Rough figures, taken from calculations and perturbed at random.

For the band offset CBM(top layer) − CBM(bottom layer) of a bilayer with Sb$_{2}$Te$_{2}$Se on top of SnS$_{2}$, approximate r²SCAN+rVV10 with HSE06 band edges yields about 0.5 eV.
With exchange and correlation described by approximate r2SCAN, the free energy of solute segregation to grain boundaries for Ir with Ba in solid solution (750 K) is about -3.91 eV.
We consider a Ti$_{Zr}$-N$_{O}$ pair in m-O$_{2}$Zr, for which the approximate r2SCAN minimum energy found with respect to the nearest pair for charge -1 and defect–defect distance 4.47 Å is about 0.0 eV.
For interstitial oxygen at the interface of Si$_{0.5}$Ge$_{0.5}$ grown on (110)-oriented silicon (1.19×10¹⁴ cm⁻²) (remark: the alloy is an ordered stand-in), approximate HSE06 gives the change in ΔE$_{v}$ and ΔE$_{c}$ (Si$_{0.5}$Ge$_{0.5}$ − Si) as about -0.01 eV.
When a Sc$_{Hf}$-N$_{O}$ pair in monoclinic HfO$_{4}$Zr (Pc, ordered alloy structure) is treated with approximate r2SCAN, the complex binding energy for N$_{O}^{+3}$ + Sc$_{Hf}^{-1}$ ⇌ (N$_{O}$–Sc$_{Hf}$)$^{+2}$ (energy released on pairing) is about 0.9 eV.
[approximate r²SCAN with hybrid band edges] The valence-band offset ΔE$_{v}$ (hole barrier) for amorphous La1O1.29N0.14 on InGaAs2 (remark: a learned potential made the glass; this method failed its lab check) is 1.0 eV.
With exchange and correlation described by approximate r²SCAN with HSE06 band edges, the hole barrier height for crystalline HfTaC$_{2}$ on a ZrO$_{2}$ substrate (remark: a learned potential made the glass; doubtful) is about 3.5 eV.
In this work, the three-dimensional migration energy for vacancy-mediated Ni diffusion on the Ti sublattice in rock-salt CTi (remark: The search reached its limit of time before it had tried every likely hop, so a lower path is likelier than usual; The C atoms round a vacancy of Ti can bond to each other in many ways, of which a search meets only some) at the approximate r2SCAN level is 6.11 eV.
[approximate r²SCAN (Ansatz, on VASP's structure, k points: 4, spin orbit: False)] The E$_{seg}$ (bulk → site) for antimony replacing silicon at site 2 (surrounded by 2 Ge and 2 Si) in atomic layer 3 of sample 12 of an amorphous Ti$_{0.50}$(Si,Ge)0.50 contact on Si$_{0.5}$Ge$_{0.5}$ is -0.69 eV.
If you need the ΔE$_{seg}$ (deepest site) for Pt with Na in solid solution (550 K), approximate r2SCAN gives about -0.76 eV.
For Fm-3m NbC(100) on Fm-3m YH2(111), approximate r²SCAN+rVV10 gives the interfacial work of separation as about 2.40 J/m².
Density functional theory with approximate r2SCAN puts the migration barrier ΔE$_{m}$ in all three dimensions (upper limit) for vacancy-mediated Sn diffusion on the Hf sublattice in polar orthorhombic HfO$_{2}$ (q = -4) (remark: The r2SCAN search in the smaller supercell gave a path whose top lies 0.5 eV above this path's highest saddle in that same cell; The r2SCAN search in 96 sites also met a path whose top is at only about 2.2 eV) at about 4.22 eV.
The metastable (+5/+4) charge transition level below the CBM for N on O's site next to a vacancy of O in rutile SnO2 (P42/mnm), according to approximate HSE06, is about 2.5 eV.
The energy of segregation per defect that approximate r²SCAN (Ansatz, on a learned potential's structure, mesh ang: 32) assigns to a Σ11(113) CSL boundary in Rh decorated with B in interstice 1 and H in interstice 2 is -0.51 eV.
